ML-r²SCAN+rVV10 gives Cs5 P5 Se12 [P$\bar{4}$] a bulk modulus of 14 GPa.
ML-r²SCAN with HSE06's shift gives non-crystalline In$_{6}$As$_{33}$Se$_{61}$ (remark: a learned potential made the glass; this method failed a lab check) a predicted Tauc gap of 1.5 eV.
ML-HSE06 gives Mn3VS6 [R3] a predicted band gap of 0.0 eV.
ML-HSE06 predicts that Bi1 I1 Mo1 O6 [Fmm2] has an electronic permittivity of 5.0.